{"formula": "CdNiO3", "sg": "R-3", "case": "(01-12) surface, from the bulk band edges", "xc": "ML-HSE06", "VBM depth below vacuum [eV]": 7.02}
{"formula": "CaLa2CuO5", "sg": "Pnma", "case": "(100) surface, from the bulk band edges", "xc": "ML-r2SCAN", "VBM depth below vacuum [eV]": 4.51}
{"formula": "K3LaNp2Te6", "sg": "C2/m", "case": "(201) surface, from the bulk band edges", "xc": "ML-HSE06", "VBM depth below vacuum [eV]": 4.32}
{"formula": "manganese orthostannate (Mn2SnO4)", "sg": "Pnma", "case": "(100) surface plane, from the bulk band edges", "xc": "ML-r2SCAN", "VBM depth below vacuum [eV]": 4.50}
{"formula": "Ag2MgS4Si (010)", "sg": "C2", "case": "from the bulk band edges", "xc": "ML-HSE06", "VBM depth below vacuum [eV]": 6.60}
{"formula": "Ba2NiP2 (001)", "sg": "P2_1/c", "case": "from the bulk band edges", "xc": "ML-HSE06", "VBM depth below vacuum [eV]": 2.81}
{"formula": "Gd4O9Sr3 (0001)", "sg": "R3", "case": "from the bulk band edges", "xc": "ML-r2SCAN", "VBM depth below vacuum [eV]": 2.51}
{"formula": "Si14Ge7Os3O48", "sg": "P-6", "case": "(10-10) surface, from the bulk band edges", "xc": "ML-HSE06", "VBM depth below vacuum [eV]": 7.48}
{"formula": "rubidium hydroxide (RbOH)", "sg": "P2_1/c", "case": "(001) surface plane, from the bulk band edges", "xc": "ML-r2SCAN", "VBM depth below vacuum [eV]": 4.20}
{"formula": "SrS3", "sg": "P-421m", "case": "(101) surface, from the bulk band edges", "xc": "ML-HSE06", "VBM depth below vacuum [eV]": 5.30}
{"formula": "AuCl3Cs (100)", "sg": "I4/mmm", "case": "from the bulk band edges", "xc": "ML-HSE06", "VBM depth below vacuum [eV]": 6.53}
{"formula": "Ba3(CO3)I4", "sg": "Pnma", "case": "(101) surface, from the bulk band edges", "xc": "ML-HSE06", "VBM depth below vacuum [eV]": 6.62}